Neural-network predictions for possibly hypothetical materials

Al8Cu (I4/mmm), (001) facet by ML-RPBE → adsorption energy of N by RPBE -0.80 eV
Hf10B6CN3 (Cmmm), (021) facet by ML-r²SCAN → adsorption energy of CO by r2SCAN -2.87 eV
GaY3SrS3 (Pm-3m), (111) facet by an ML model of the study of adsorption in HSE06+D4 (starting from r2SCAN's structures) → adsorption energy of OH by HSE06+D4 -2.31 eV
Ba2Pd2As (C2/m), (110) surface by ML-RPBE → adsorption energy of O by RPBE -0.84 eV
Sr4SiSe2 (C2/m), (001) facet by ML-r²SCAN → adsorption energy of O by r2SCAN -1.94 eV
La8Ag21Be3 (R3m), (02-21) surface by ML-RPBE → adsorption energy of H by RPBE -0.54 eV
Al2Cu2Te3Se (C2), (101) facet by an ML model of the study of adsorption in HSE06+D4 (starting from r2SCAN+rVV10's structures) → adsorption energy of C by HSE06+D4 4.34 eV
ScAcO2S (P4mm), (101) facet by an ML model of the study of adsorption in HSE06+D4 (starting from r2SCAN's structures) → adsorption energy of F by HSE06+D4 -0.12 eV
TaFCl3 (Immm), (011) facet by an ML model of the study of adsorption in HSE06+D4 (starting from r2SCAN+rVV10's structures) → adsorption energy of H by HSE06+D4 0.82 eV
WTa4Mg3O4 (P-3m1), (11-20) facet by ML-BEEF-vdW, on RPBE's structures → adsorption energy of CO by BEEF-vdW -2.33 eV
K2CdGeS4 (C2), (110) surface by an ML model of the study of adsorption in HSE06+D4 (starting from r2SCAN's structures) → adsorption energy of O by HSE06+D4 2.01 eV
NbTiZr2 (Fm-3m), (110) facet by ML-RPBE → adsorption energy of H by RPBE -0.89 eV
Tl2Pd3SeS (R3m), (0001) facet by an ML model of the study of adsorption in HSE06 (starting from r2SCAN's structures) → adsorption energy of NH3 by HSE06 -0.47 eV
GaCo2Au2 (Immm), (112) facet by ML-r²SCAN → adsorption energy of H2O by r2SCAN -0.40 eV
PdNiLaBa (Pmmn), (001) facet by ML-BEEF-vdW, on RPBE's structures → adsorption energy of H by BEEF-vdW -0.42 eV
NiSrSi3 (I4mm), (100) facet by ML-r²SCAN → adsorption energy of H by r2SCAN -0.37 eV